{"compound": "KRbAl₂Te₄", "space_group": "R3̄, #148", "system": "at 300 K", "method": "ML-r²SCAN+rVV10", "lattice contribution to thermal conductivity in the isotopically pure limit [W/(m·K)]": 0.5}
{"compound": "V₂Si₂O₉", "space_group": "P3₁, #144", "method": "ML-r2SCAN", "bulk elastic modulus [GPa]": 22}